# Predictions of a model fitted to DFT

Compound, Symmetry, Method, α at 589 nm (direct transitions only) [per μm]
triclinic B₁₆H₁₄P₄OS, "P1̄, triclinic", ML-r2SCAN+rVV10 shifted to the HSE06 gap, 0.0
monoclinic Ca₁₀ScNbCo₂Sb₂P₆, "C2/m, monoclinic", ML-r2SCAN+rVV10 shifted to the HSE06 gap, 29.6
NaCeGeS4, R3, ML-r2SCAN shifted to the HSE06 gap, 0.0
Al2Ti2SnSi2O13, P312, ML-r2SCAN shifted to the HSE06 gap, 0.0
monoclinic SbBW₂O₈, "C2/c, monoclinic", ML-r2SCAN shifted to the HSE06 gap, 3.4
C7H4O3Ca, P21/c, ML-r2SCAN+rVV10 shifted to the HSE06 gap, 0.0
rhombohedral As₂(PO₄)₃, "R3̄, rhombohedral", ML-r2SCAN shifted to the HSE06 gap, 0.0
triclinic Sr₉Ti₆Al₃V₇O₃₇, "P1̄, triclinic", ML-r2SCAN+U shifted to the HSE06 gap, 10.4
monoclinic C₁₅H₁₃BrO₃S, "P2₁, monoclinic", ML-r2SCAN+rVV10 shifted to the HSE06 gap, 0.0
monoclinic Al₁₁H₁₇N₃O₄S, "Pm, monoclinic", ML-r2SCAN+rVV10 shifted to the HSE06 gap, 0.0
rhombohedral KLuPo₂, "R3̄m, rhombohedral", ML-r2SCAN shifted to the HSE06 gap + spin-orbit coupling, 13.0
rhombohedral rubidium yttrium americium oxide (Rb₄Y₃AmO₈), "R3̄m, rhombohedral", ML-r2SCAN shifted to the HSE06 gap, 0.0
monoclinic KHSeO₄, "Cm, monoclinic", ML-r2SCAN shifted to the HSE06 gap, 0.0
rhombohedral lead lanthanum sulfide (PbLa₁₀S₁₆), "R3m, rhombohedral", ML-r2SCAN shifted to the HSE06 gap, 0.0
Ba4Ga2O7, P21/c, ML-r2SCAN shifted to the HSE06 gap, 0.0
GaSbVO6, P42nm, ML-r2SCAN+U shifted to the HSE06 gap, 0.0
tetragonal potassium vanadium bismuth oxide (K₁₆VBiO₁₃), "I4₁/amd, tetragonal", ML-r2SCAN shifted to the HSE06 gap, 0.0
monoclinic promethium bismuth chloride (PmBiCl₆), "C2, monoclinic", ML-r2SCAN shifted to the HSE06 gap + spin-orbit coupling, 0.0
monoclinic SrSeO₃, "P2₁/m, monoclinic", ML-r2SCAN shifted to the HSE06 gap, 0.0
RbSbSe2, R-3m, ML-r2SCAN+rVV10 shifted to the HSE06 gap, 3.4
rhombohedral Ba₉Er₄WSe₂O₁₆, "R3m, rhombohedral", ML-r2SCAN shifted to the HSE06 gap, 0.0
rhombohedral Pb₅Br₂F₈, "R3m, rhombohedral", ML-r2SCAN shifted to the HSE06 gap + spin-orbit coupling, 0.0
tetragonal lithium barium tin selenide (Li₂BaSnSe₄), "I4̄2m, tetragonal", ML-r2SCAN+rVV10 shifted to the HSE06 gap, 0.0
hexagonal Ba₃As₂Sb, "P6̄2m, hexagonal", ML-r2SCAN+rVV10 shifted to the HSE06 gap, 17.9